Task: estimate the ML-r2SCANh result for scandium silver aluminum oxide (Sc16AgAl15O48) [P-1].
Answer: formation energy -3.48 eV per atom

Task: estimate the ML-r²SCAN result for a single Zn ↔ Na site swap in sodium beryllium zinc phosphide (Na3BeZn2P3) [Cmcm] (charge: 0).
Answer: energy to exchange two nearby atoms 1.94 eV

Q: What does ML-r2SCAN+rVV10 give for RbHoS2(10-14) [R-3m] with a GeO2(10-10) [P3121] overlayer (remark: this method failed a lab check)?
A: The work of separation is 1.29 J/m².

Task: estimate the ML-r²SCAN result for aluminum arsenite (AlAsO3) [I-4m2].
Answer: shear modulus 31.6 GPa

Q: What does ML-r2SCAN+rVV10 give for Al2As2S6 [R3]?
A: The hole mass is 1.10 m_e.

Task: estimate the ML-r2SCAN+rVV10 result for Ru(11-20)/monolayer phosphorene.
Answer: unrelaxed work of separation 6.09 J/m²

Q: What does ML-r²SCAN give for the a-Al2O3/Ag3Al interface, interfacial oxygen 4.5 nm⁻² (remark: a learned potential made the glass)?
A: The unrelaxed work of separation is 3.32 J/m².

Task: estimate the ML-r²SCAN result for rubidium copper selenide (RbCu2Se2) [I4/mmm].
Answer: shear modulus 16.9 GPa

Task: estimate the ML-r2SCAN+rVV10 result for a single Ti ↔ Se site swap in indium titanium selenide (InTi3Se6) [Cm] (charge: 0).
Answer: energy to exchange two nearby atoms 5.00 eV

Q: What does ML-r²SCAN give for the Pt host with Ti solute at T = 400 K?
A: The free energy of segregation to grain boundaries is -0.02 eV.

Q: What does ML-r2SCAN with HSE06 band edges give for Ge(110) covered by Hf5Sn3 (remark: this method failed a lab check)?
A: The electron barrier is 0.55 eV.

Q: What does ML-r2SCAN+rVV10 give for amorphous Sb42Nb25Ti24Si9 oxide (remark: a learned potential made the glass)?
A: The Young's modulus is 80 GPa.